Machine-learning estimates, not calculations

formula & theory & remark & work of separation [J/m²] \\
\hline
Ni$_{3}$C (10$\bar{1}$4)/W$_{2}$C (010) stack & ML-r²SCAN+rVV10 & - & 5.2 \\
Mo$_{3}$Ge (100)/ZrRu (110) stack & ML-r²SCAN+rVV10 & - & 3.8 \\
FeNi$_{3}$ (111)/Pb (100) stack & ML-r²SCAN+rVV10 & - & 2.1 \\
Re (0001) in contact with Y$_{2}$SiO$_{5}$ (001) & ML-r²SCAN+rVV10 & this method failed a lab check: a work of adhesion's change between two substrates & 1.1 \\
P4/mmm CuAu(001) on Pm-3m TlBr(100) & ML-r²SCAN+rVV10 & this method failed a lab check: work of separation & 0.7 \\
Ir$_{2}$Si (001)/K$_{3}$Sb (0001) stack & ML-r²SCAN+rVV10 & this method failed a lab check: work of separation & 1.2 \\
ScNi$_{2}$ (111)/Na$_{3}$P (10$\bar{1}$0) stack & ML-r²SCAN+rVV10 & this method failed a lab check: work of separation & 1.8 \\
NbIr$_{3}$ (100)/Ta$_{2}$Si (101) stack & ML-r²SCAN+rVV10 & - & 5.4 \\